Surrogate-model predictions

With ML-predicted r2SCAN+rVV10, we obtain for GaSe(0001) [P-6m2] with a hexagonal SrAg5(0001) overlayer (remark: this method failed a lab check: work of separation) an interfacial work of separation of 0.57 J m-2. Calculations on Fddd TiSi2(010) on Pm-3m NdCd(111) with ML-predicted r2SCAN+rVV10 yield an interfacial work of separation of 2.54 J m-2. Calculations on I4/mcm SrS2(112) on R-3m CuAlO2(01-12) with ML-predicted r2SCAN+rVV10 yield an interfacial work of separation of 1.37 J m-2. Calculations on Pt(001) on MoSi2(001) (molybdenum disilicide structure) with ML-predicted r2SCAN+rVV10 (remark: this method has passed no lab check, and failed one on pairs that react) yield an interfacial work of separation of 5.25 J m-2. Calculations on cubic TiIr3(110) with a hexagonal Ti2AlN(0001) overlayer with ML-predicted r2SCAN+rVV10 yield an interfacial work of separation of 5.97 J m-2. With ML-predicted r2SCAN+rVV10, we obtain for orthorhombic Y3Ge5(011) with an orthorhombic NbB(111) overlayer an interfacial work of separation of 3.05 J m-2. Calculations on P63/mmc Zr(10-10) on I4/mcm Pt3Ge(211) with ML-predicted r2SCAN+rVV10 yield an interfacial work of separation of 5.02 J m-2. With ML-predicted r2SCAN+rVV10, we obtain for I4/mmm HfH2(101) on P42/mnm TiO2(110) (remark: this method failed a lab check: work of separation) an interfacial work of separation of 1.69 J m-2. Calculations on orthorhombic MgSiN2(010) with a tetragonal NbAs(001) overlayer with ML-predicted r2SCAN+rVV10 (remark: this method failed a lab check: work of separation) yield an interfacial work of separation of 2.7 J m-2. With ML-predicted r2SCAN+rVV10, we obtain for F-43m BP(110) on P42/mnm CoF2(100) an interfacial work of separation of 2.46 J m-2. With ML-predicted r2SCAN+rVV10, we obtain for tetragonal BaTiO3(110) with an orthorhombic ScGe2(021) overlayer (remark: this method failed a lab check: work of separation) an interfacial work of separation of 1.21 J m-2. With ML-predicted r2SCAN+rVV10, we obtain for hexagonal Sc2O2S(0001) with a cubic Ir(110) overlayer (remark: this method failed a lab check: work of separation) an interfacial work of separation of 1.5 J m-2. With ML-predicted r2SCAN+rVV10, we obtain for orthorhombic LaLuO3(100) with a cubic Ti3AlC(110) overlayer (remark: this method failed a lab check: work of separation) an interfacial work of separation of 2.47 J m-2. Calculations on tetragonal PbF4(001) with a tetragonal YPO4(110) overlayer with ML-predicted r2SCAN+rVV10 yield an interfacial work of separation of 0.7 J m-2. With ML-predicted r2SCAN+rVV10, we obtain for SiO2(001) [I-42d] with a monoclinic HfS3(001) overlayer an interfacial work of separation of 0.3 J m-2. Calculations on cubic LaH2(110) with a tetragonal TiAl3(112) overlayer with ML-predicted r2SCAN+rVV10 yield an interfacial work of separation of 1.33 J m-2. With ML-predicted r2SCAN+rVV10, we obtain for hexagonal YCuO2(11-20) with a tetragonal Mg2NF(001) overlayer an interfacial work of separation of 1.4 J m-2. With ML-predicted r2SCAN+rVV10, we obtain for R-3m KNdS2(10-11) on R-3m SnSb2Te4(0001) an interfacial work of separation of 0.24 J m-2. With ML-predicted r2SCAN+rVV10, we obtain for orthorhombic TlAgTe(001) with a hexagonal Os(0001) overlayer (remark: this method failed a lab check: work of separation) an interfacial work of separation of 2.11 J m-2. With ML-predicted r2SCAN+rVV10, we obtain for tetragonal Ba2HfS4(110) with a rhombohedral Ba2NF(0001) overlayer an interfacial work of separation of 1 J m-2. With ML-predicted r2SCAN+rVV10, we obtain for hexagonal Cr2AlC(0001) with a cubic NdB6(111) overlayer an interfacial work of separation of 4.05 J m-2. Calculations on Pnma Ir2Si(100) on Pm-3m YMg(110) with ML-predicted r2SCAN+rVV10 yield an interfacial work of separation of 4.31 J m-2. Calculations on tetragonal Sn(100) with a W(100) [Im-3m] overlayer with ML-predicted r2SCAN+rVV10 yield an interfacial work of separation of 3.58 J m-2. Calculations on cubic Ca2Ta2O7(100) with a cubic Au(100) overlayer with ML-predicted r2SCAN+rVV10 (remark: this method failed a lab check: work of separation) yield an interfacial work of separation of 0.68 J m-2. Calculations on cubic RbGeI3(110) with an orthorhombic NiFe2O4(100) [spinel (110)] overlayer with ML-predicted r2SCAN+rVV10 yield an interfacial work of separation of 0.6 J m-2. With ML-predicted r2SCAN+rVV10, we obtain for tetragonal BaZrN2(001) with a tetragonal TaMoN(001) overlayer (remark: this method failed a lab check: work of separation) an interfacial work of separation of 0.79 J m-2. Calculations on tetragonal BaHI(001) with a tetragonal TiAl3(001) overlayer with ML-predicted r2SCAN+rVV10 (remark: this method failed a lab check: work of separation) yield an interfacial work of separation of 0.47 J m-2. Calculations on orthorhombic AgCu2PS4(010) with an orthorhombic CoB(001) overlayer with ML-predicted r2SCAN+rVV10 (remark: this method failed a lab check: work of separation) yield an interfacial work of separation of 1.82 J m-2. With ML-predicted r2SCAN+rVV10, we obtain for orthorhombic CaTiO3(010) with a cubic LaZn(100) overlayer (remark: this method failed a lab check: work of separation) an interfacial work of separation of 2.97 J m-2. Calculations on Fm-3m Rh(100) on Cmce BaB2Se6(001) with ML-predicted r2SCAN+rVV10 (remark: this method failed a lab check: work of separation) yield an interfacial work of separation of 2 J m-2. With ML-predicted r2SCAN+rVV10, we obtain for orthorhombic RuB2(001) with a rhombohedral Ti2O3(11-20) overlayer an interfacial work of separation of 3.09 J m-2. With ML-predicted r2SCAN+rVV10, we obtain for hexagonal Lu(10-11) with a cubic Th(111) overlayer an interfacial work of separation of 2.57 J m-2.